Within ML-RPBE, a (010)-oriented surface of monoclinic Er₂GaIn in P2₁/m is found to have an adsorption energy of CO by RPBE of -1.27 eV.
B10PH22SO12 in P-1 was studied in ML-r2SCAN+rVV10, where its mean electron effective mass equals 4.8 m_e.
Within ML-HSE06, on the structure from r2SCAN+rVV10, orthorhombic Al₅Sb₃Se₃ in Pmm2 is found to have an electronic permittivity in HSE06 of 7.33.
an amorphous SiO₂–HfO₂ dielectric stack incorporating a layer of Ba–In–O with cation fractions of 75% Ba and 25% In was studied in ML-DFT (r2SCAN) (remark: a learned potential made the glass; this method failed a lab check; the HfO2 is largely crystalline), where its threshold shift equals -1.149 V.
Within ML-r2SCAN with HSE06 band edges, Pt₇Cu/4H-SiC(0001̄) (remark: this method failed a lab check) is found to have an electron barrier of 1.04 eV.
Within an ML model of a dielectric-dependent hybrid + SOC, the junction between KSb₀.₇₅Nb₀.₂₅O₃ and KNb₀.₂₅Ta₀.₇₅O₃ (substrate: LaGaO₃(001)) (remark: this method failed a lab check) is found to have an electron barrier from the first layer into the second of 0.32 eV.
Within ML-r2SCAN+rVV10, amorphous Ga45Pb31Zr16Ag8 oxide (remark: a learned potential made the glass) is found to have a density of 6.44 g/cm³.
Nb₃Te₄(101̄0) deposited on PtSn(101̄0) was studied in ML-r2SCAN+rVV10 (remark: this method failed a lab check), where its work of separation equals 1.33 J/m².
Within ML-r2SCAN+rVV10, the TiS₂/single-layer BiOCl contact is found to have a unrelaxed work of separation of 0.22 J/m².
monolayer Bi2Se3 on Ti2CCl2 was studied in ML-r2SCAN+rVV10, where its unrelaxed work of separation equals 0.24 J/m².
triclinic Mg₂Sc₂Bi₃ in P1̄ was studied in ML-r2SCAN+rVV10, where its shear modulus equals 23.9 GPa.
Within ML-DFT (r2SCAN), glassy TaScPbOx (Ta:Sc:Pb = 59:28:13) (remark: a learned potential made the glass) is found to have a static dielectric constant of 20.1.
hexagonal YCuPt₈Au₃Se₃ in P6₃/mmc was studied in ML-PBEsol + SOC, where its phonon-limited resistivity at 300 K equals 47 μΩ cm.
Within ML-RPBE, a (011)-oriented surface of monoclinic Ir₄GaGeAs₂ in Pm is found to have an adsorption energy of H by RPBE of -0.41 eV.
tetragonal Li₂Mg₃Mn₃Zn₇S₁₄ in I4̄2m was studied in ML-GW (G0W0 from HSE06), where its estimated band gap equals 4.16 eV.
Within ML-DFT (r2SCAN), a neutral vacant Sn site in cubic NdOs₄Sn₁₂ in Im3̄ (under tin-rich conditions) is found to have a formation energy of 2.30 eV.
OsB₂/GaAs(110) was studied in ML-r2SCAN with HSE06 band edges (remark: this method failed a lab check), where its electron barrier equals 0.47 eV.
Within ML-DFT (r2SCAN), a-SiO₂/BiO_x/a-HfO₂ (remark: a learned potential made the glass; this method failed a lab check; the HfO2 is largely crystalline) is found to have a threshold shift of -0.719 V.
orthorhombic perovskite-structured LaScO₃(010) with a Ca(111) overlayer was studied in ML-r2SCAN+rVV10 (remark: this method failed a lab check), where its work of separation equals 2.08 J/m².
Within ML-DFT (r2SCAN), a (101̄0)-oriented surface of hexagonal Sc₃CuGa₅ in P6̄2m is found to have a work function of 3.81 eV.
orthorhombic Sr₂ZnCdF₈ in C222 was studied in ML-DFT-PBEsol, where its bulk modulus equals 71 GPa.
rhombohedral Zr₅C₄ in R3̄m was studied in ML-DFT (r2SCAN), where its plasma frequency equals 2.84 eV.
Within ML-HSE06 with spin-orbit coupling where it matters, averaged at 300 K, over all directions, rhombohedral CaLa₂Te₄ in R3̄m is found to have a mean hole mass in HSE06 of 0.71 mₑ.
Within ML-DFT (r2SCAN), the interchange of one Ti atom and one Pd atom in monoclinic Ti₉Al₂Pd₂N₁₁ in Pm (charge: 0) is found to have an energy to exchange two nearby atoms of 1.64 eV.